Predictions of a model fitted to DFT for real and hypothetical materials (not calculations):

GaMnTm3V2Zr in P4/mmm; ML-r2SCAN; E_f -0.2 eV/atom
Al4Tm3 in Immm; ML-r2SCAN; E_f -0.5 eV/atom
P2SSeY4 in P2/m; ML-HSE06; E_f -2.0 eV/atom
MgPtSm in P-62m; ML-r2SCAN; E_f -1.0 eV/atom
La2MoAl3 in P-1; ML-r2SCAN; E_f -0.3 eV/atom
GaAsSe in Pnma; ML-r2SCAN; E_f -0.4 eV/atom
P4Sn3Zn3 in R3m; ML-r²SCAN+rVV10; E_f -0.1 eV/atom
HgMg4S5 in Cmc21; ML-r²SCANh; E_f -1.4 eV/atom
V2MoO5 in Cc; ML-r²SCAN+U; E_f -2.3 eV/atom
CaZrBi in I4/mmm; ML-r2SCAN; E_f -0.7 eV/atom
C29Ni3Si6Y6 in P21/c; ML-r²SCAN+rVV10; E_f -0.2 eV/atom
InOsRe2Ta2 in P-3m1; ML-r2SCAN; E_f -0.1 eV/atom
Ba2MgO11Pa2Y2 in Cm; ML-r2SCAN; E_f -3.6 eV/atom
CaYAgSn in F-43m; ML-r2SCAN; E_f -0.6 eV/atom
ThPo in Pm-3m; ML-r2SCAN; E_f -0.8 eV/atom
bismuth niobate in P21212; ML-r²SCAN+U; E_f -2.3 eV/atom